Neural-network predictions for known or invented materials.

compound & space group & theory & result \\
\hline
Ti4BBi2 & I4/mcm & ML-r2SCAN, quasi-harmonic to first order & r2SCAN-calculated average linear thermal expansivity at T = 300 K 11.1 ppm/°C \\
Ag2In & I4/mmm & ML-r2SCAN, quasi-harmonic to first order & r2SCAN-calculated average linear thermal expansivity at T = 300 K 24.2 ppm/°C \\
Sc2Ir2Zn & Immm & ML-r2SCAN, quasi-harmonic to first order & r2SCAN-calculated average linear thermal expansivity at T = 300 K 9.4 ppm/°C \\
Sr3AuSi5 & P-62m & ML-r2SCAN, quasi-harmonic to first order & r2SCAN-calculated average linear thermal expansivity at T = 300 K 13.1 ppm/°C \\
FeAgSe2 & P21/c & ML-r2SCAN, quasi-harmonic to first order & r2SCAN-calculated average linear thermal expansivity at T = 300 K 13.3 ppm/°C \\
Rb5CuTe4Se2S2 & P2/c & ML-r2SCAN+rVV10, quasi-harmonic to first order & r2SCAN-calculated average linear thermal expansivity at T = 300 K 28.7 ppm/°C \\
Ti4RuGe & F-43m & ML-r2SCAN, quasi-harmonic to first order & r2SCAN-calculated average linear thermal expansivity at T = 300 K 8.8 ppm/°C \\
GaFe2Cu9Pt2Au2 & P4/mmm & ML-r2SCAN, quasi-harmonic to first order & r2SCAN-calculated average linear thermal expansivity at T = 300 K 13.9 ppm/°C \\
Li3Cr3Si2GeRu3 & F-43m & ML-r2SCAN, quasi-harmonic to first order & r2SCAN-calculated average linear thermal expansivity at T = 300 K 10.9 ppm/°C \\
Ta3Cr & P63/mmc & ML-r2SCAN & orientation-averaged linear expansion coefficient α(300 K) 6.0 ppm/°C \\
Mo3B & Pm-3n & ML-r2SCAN, quasi-harmonic to first order & r2SCAN-calculated average linear thermal expansivity at T = 300 K 5.5 ppm/°C \\
Gd12Ga4O23 & C2/m & ML-r2SCAN & orientation-averaged linear expansion coefficient α(300 K) 7.3 ppm/°C \\
Mo3Ir3N & Fd-3m & ML-r2SCAN & orientation-averaged linear expansion coefficient α(300 K) 6.7 ppm/°C \\
Mg8ScIr & Pm-3m & ML-r2SCAN & orientation-averaged linear expansion coefficient α(300 K) 16.3 ppm/°C \\
Cr4PC3 & P63/mmc & ML-r2SCAN & orientation-averaged linear expansion coefficient α(300 K) 6.4 ppm/°C \\
La4Pt3Si & Pmm2 & ML-r2SCAN & orientation-averaged linear expansion coefficient α(300 K) 10.9 ppm/°C \\
NbW8Cd & C2/m & ML-r2SCAN, quasi-harmonic to first order & r2SCAN-calculated average linear thermal expansivity at T = 300 K 5.4 ppm/°C \\
SnNbO3 & Ima2 & ML-r2SCAN, quasi-harmonic to first order & r2SCAN-calculated average linear thermal expansivity at T = 300 K 6.7 ppm/°C \\
Ta8In8Pt7O & P23 & ML-r2SCAN, quasi-harmonic to first order & r2SCAN-calculated average linear thermal expansivity at T = 300 K 7.0 ppm/°C \\
ScGa2Ge3H5Os4 & Cm & ML-r2SCAN, quasi-harmonic to first order & r2SCAN-calculated average linear thermal expansivity at T = 300 K 8.3 ppm/°C \\
Tl2MoSe4 & Pnma & ML-r2SCAN, quasi-harmonic to first order & r2SCAN-calculated average linear thermal expansivity at T = 300 K 25.3 ppm/°C \\
rock-salt radium oxide & - & ML-r2SCAN & orientation-averaged linear expansion coefficient α(300 K) 15.6 ppm/°C \\
CaN2 (calcium diazenide) & I4/mmm & ML-r2SCAN, quasi-harmonic to first order & r2SCAN-calculated average linear thermal expansivity at T = 300 K 19.3 ppm/°C \\
NaLa2S3 & P-3m1 & ML-r2SCAN+rVV10, quasi-harmonic to first order & r2SCAN-calculated average linear thermal expansivity at T = 300 K 15.6 ppm/°C \\